Estimates, from a fitted model

Columns: ML-estimated static dielectric constant; ML-estimated melting temperature T_m [K]
Pt₀.₁₃₄Ir₀.₅₃₆Se₂ is 16 1280
CoTeMoSe₆ (P2₁2₁2) is 16 843
K₀.₀₅Cs₀.₉₅LiMoO₄ (F-43m) is 6.3 1065
Ba2PrNbS6 is 36 1740
Mg₂NaF₅ is 5.6 1303
YEuO₃ is 19 2487
V₀.₉₂Mo₀.₀₈O₂ is 30 1645
calcium bromide iodide is 6.6 1024
Sn₂Nb₅Gd₂LiO₂₀ is 21 1673
PtAlTaO₆ is 15 1832
ZrSrGe₃S₉ is 12 1249
Al₂LiCsP₂O₉ is 6.1 1374
GeSb2Se4 is 260 867
Te0.87Se0.13 is 37 677
Ag₄EuTb₃Sb₅ is 21 1499
Mg₁.₇₈Co₀.₀₂Ca₀.₂₂SiO₄ is 7.3 2052